Surrogate-model predictions

With ML-estimated r2SCAN+rVV10, we obtain for TiAl(101) on BaWO4(101) (scheelite structure) (remark: this method failed a lab check: a work of adhesion's change between two substrates) a work of separation of 0.66 J/m².
With ML-estimated r2SCAN+rVV10, we obtain for hexagonal Nb4AlC3(0001) with a rhombohedral Ti8C5(0001) overlayer a work of separation of 5.52 J/m².
Calculations on cubic Si(111) with a tetragonal Nb3Si2(110) overlayer with ML-estimated r2SCAN+rVV10 (remark: this method failed a lab check: work of separation) yield a work of separation of 3.4 J/m².
With ML-estimated r2SCAN+rVV10, we obtain for rhombohedral Ba2NF(10-14) with a tetragonal AlInAs2(100) [zincblende (110)] overlayer a work of separation of 0.87 J/m².
Calculations on Pm-3m PdCu3(100) on P213 RhSi(100) with ML-estimated r2SCAN+rVV10 yield a work of separation of 3.02 J/m².
Calculations on Cmcm YGe3(010) on R-3m KNdS2(10-14) with ML-estimated r2SCAN+rVV10 (remark: this method failed a lab check: work of separation) yield a work of separation of 1.01 J/m².
Calculations on Fd-3m Ca2Ta2O7(110) on Fm-3m Na2O(110) with ML-estimated r2SCAN+rVV10 yield a work of separation of 1.28 J/m².
With ML-estimated r2SCAN+rVV10, we obtain for cubic GaAs(100) with an oP10-CrB4(101) overlayer (remark: this method failed a lab check: work of separation) a work of separation of 1.88 J/m².